Surrogate-model predictions (not simulated directly).

Calculations on amorphous 89.5SiO<sub>2</sub>·10.5Y<sub>2</sub>O<sub>3</sub> with ML-r²SCAN+rVV10 (remark: a learned potential made the glass) yield an energy of formation from the elements of -3.12 eV/atom.

With ML-r2SCAN, we obtain for Pt<sub>2</sub>Be<sub>2</sub>AlSi [C2] a heat of formation of -0.68 eV/atom.

Calculations on the (110) face of Cs<sub>2</sub>SiP<sub>2</sub> [Ibam] with ML-r²SCAN+rVV10 yield a γ<sub>surf</sub> of 0.24 J/m2.

With ML-r2SCAN, we obtain for amorphous S51As27Te22 (remark: a learned potential made the glass) a low-frequency dielectric constant of 13.1.

Calculations on MgHg<sub>2</sub>ZnTe<sub>4</sub> [Cc] with ML-r2SCAN yield an average lattice thermal conductivity κ<sub>L</sub> at 300 K without isotope scattering (Boltzmann transport equation, r2SCAN) of 0.84 W/m-K.

Calculations on the (110) face of La<sub>2</sub>Tl<sub>7</sub>Ag<sub>7</sub>Te<sub>3</sub>Se<sub>14</sub> [I-42d] (from the bulk band edges) with ML-r2SCAN yield an ionization energy of 5.22 eV.

Calculations on a-Hf<sub>0.91</sub>Al<sub>0.09</sub>O<sub>0.637</sub>N<sub>0.879</sub> with ML-r²SCAN with HSE06's shift (remark: a learned potential made the glass; this method failed a lab check) yield an estimated Tauc bandgap E<sub>g</sub> of 3.14 eV.

Calculations on a-As<sub>17</sub>Te<sub>9</sub>Se<sub>74</sub> with ML-r²SCAN+rVV10 (remark: a learned potential made the glass) yield a density ρ of 4.46 g cm⁻³.

With ML-r²SCAN+U, we obtain for neutral V<sub>Sr</sub> in Sr<sub>4</sub>Ga<sub>4</sub>O<sub>11</sub> [Cmmm] (Sr-rich) a formation energy E<sub>f</sub> of 9.19 eV.

Calculations on amorphous Si68La18P14 with ML-r2SCAN (remark: a learned potential made the glass) yield an energy of formation from the elements of -0.24 eV/atom.

With ML-r²SCAN+rVV10, we obtain for the (101) face of Y<sub>2</sub>SnSe<sub>4</sub> [I-42d] a γ<sub>surf</sub> of 0.59 J/m2.

With ML-r²SCAN+U, we obtain for RaAl<sub>2</sub>NiPtS<sub>6</sub> [Cmcm] a shear elastic modulus of 19.6 GPa.

With ML-PBEsol, we obtain for Ga<sub>6</sub>In<sub>5</sub> [C2/m] a B<sub>0</sub> of 50.3 GPa.

Calculations on Ti<sub>2</sub>VSb<sub>2</sub> [Cmc2<sub>1</sub>] with ML-r2SCAN yield an estimated energy band gap of 0.00 eV.

With ML-r²SCAN+rVV10, we obtain for amorphous 93SiO<sub>2</sub>·7Ga<sub>2</sub>O<sub>3</sub> (remark: a learned potential made the glass) a density ρ of 2.44 g cm⁻³.

Calculations on arsenic diffusion via vacancies in Ca<sub>2</sub>AsN<sub>3</sub> [Cmc2<sub>1</sub>] (ion charge: 3, path: the easiest) with ML-r²SCAN on a learned potential's paths yield a migration energy barrier of 1.81 eV.